* C6H4N4O3Co [P2_1/c, no. 14], missing N atom: ML-r2SCAN+rVV10 with HSE06 band edges (remark: further charges may be stable) transition level above valence band (0/-1) 2.83 eV
* LiHoCdP2 [Pnma, no. 62], C replacing P: ML-r2SCAN with HSE06 band edges (remark: further charges may be stable; 4f levels left out) transition level above valence band (0/-1) 0.00 eV